Surrogate-model predictions

compound	symmetry	case	method	migration barrier [eV]
orthorhombic YF3	#62	migration of the Sb interstitial, q=-1	estimated DFT-r2SCAN	0.68
4H-SiC	#186	migration of the W_C–Vac_C pair, q=+2	ML-DFT-r2SCAN	5.36
bixbyite In2O3	#206	migration of the He interstitial, q=+2	estimated DFT-r2SCAN	1.09
Y2O3	Ia-3	Au migration by the interstitial mechanism, bixbyite, charge +3	ML-estimated DFT-r2SCAN	1.4
rocksalt ZrN	#225	migration of the P_Zr–Vac_Zr pair	ML-DFT-r2SCAN	3.24
ZrO2	P42/nmc	vanadium migration by the interstitial mechanism, tetragonal, charge +3	surrogate DFT-r2SCAN	2.12
β-Ga2O3	#12	migration of the Pd interstitial, q=+4	estimated DFT-r2SCAN	1.36
carbon	No. 227	vacancy-mediated Mn diffusion on the C sublattice, diamond-cubic, charge state 0	ML-DFT-r2SCAN	7.46
TiN	-	migration of the In_N–Vac_N pair	estimated DFT-r2SCAN	3.92
rutile SnO2	#136	migration of the Fe interstitial, q=+2	estimated DFT-r2SCAN	0.58
GaP	F-43m	S migration by the interstitial mechanism, zinc-blende, charge -2	ML-estimated DFT-HSE06	1.22
CdTe	F-43m	Si migration by the interstitial mechanism, zinc-blende, charge 0	ML-estimated DFT-r2SCAN	0.57
Cu	-	migration of the Hf_Cu–Vac_Cu pair	ML-estimated DFT-r2SCAN	0.86
cuprite Cu2O	#224	migration of the Te interstitial, q=0	ML-DFT-r2SCAN	0.43
α-quartz SiO2	#154	migration of the Cu interstitial, q=-1	estimated DFT-r2SCAN	0.21
ZnTe	-	migration of the Hf_Zn–Vac_Zn pair, q=0	ML-estimated DFT-HSE06	1.54